Surrogate-model predictions

[ML-predicted r²SCAN+rVV10] P6/mmm TiB2(0001) on P63/mmc Re(0001): interfacial work of separation = 5.7 J/m2
[ML-predicted r²SCAN+rVV10] rutile RuO2(101)/cubic YMg(100) stack: interfacial work of separation = 5.4 J/m2
[ML-predicted r²SCAN+rVV10] cubic Co2MnSi(111)/antifluorite Rh2P(111) stack: interfacial work of separation = 4.2 J/m2
[ML-predicted r²SCAN+rVV10] rhombohedral SnSb2Te4(0001)/hexagonal LiO(10-10) stack: interfacial work of separation = 0.3 J/m2
[ML-predicted r²SCAN+rVV10] tetragonal Nb4N5(001)/rutile IrO2(110) stack: interfacial work of separation = 3.1 J/m2
[ML-predicted r²SCAN+rVV10] tetragonal BaTiO3(100)/tetragonal TmOI(001) stack: interfacial work of separation = 0.5 J/m2
[ML-predicted r²SCAN+rVV10] hexagonal HfB2(10-11)/cubic KBr(100) stack (remark: this method failed a lab check: work of separation): interfacial work of separation = 0.7 J/m2
[ML-predicted r²SCAN+rVV10] Im-3m Mo(110) on P-1 HfZrO4(001) [baddeleyite (001)] (remark: this method failed a lab check: work of separation): interfacial work of separation = 2.2 J/m2
[ML-predicted r²SCAN+rVV10] orthorhombic PtSi(011)/orthorhombic RuB2(001) stack: interfacial work of separation = 3.1 J/m2
[ML-predicted r²SCAN+rVV10] NiAl(110) on InTaO4(010) (wolframite structure) (remark: this method failed a lab check: a work of adhesion's change between two substrates): interfacial work of separation = 1.9 J/m2
[ML-predicted r²SCAN+rVV10] orthorhombic Ti9Se2(010)/hexagonal BN(0001) stack (remark: this method failed a lab check: work of separation): interfacial work of separation = 0.3 J/m2
[ML-predicted r²SCAN+rVV10] cubic Li2AgSb(110)/tetragonal SnO2(100) stack: interfacial work of separation = 1.5 J/m2